Bi30Rh7 in I-42m, (102) surface / ML-r2SCAN / work function φ: 4.1 eV
W5Si3/Si (001) interface, with N segregated at the interface / ML-r2SCAN / interfacial energy σ: 1.3 J/m²
rubidium copper fluoride (Rb2CuF5) in Pnma, No. 62 / ML-r2SCAN / effective mass (holes): 28 m0
cesium zinc telluride (Cs2ZnTe4) in P21212, No. 18 / ML-PBEsol / shear modulus: 8 GPa